YPtAu$_3$ (space group No. 11) by ML-r²SCAN -> interband imaginary permittivity ε″ at 1 eV 31.8
Ti$_5$Sn$_3$N (space group No. 193) by ML-r²SCAN -> cohesive energy E$_c$ 4.96 eV atom⁻¹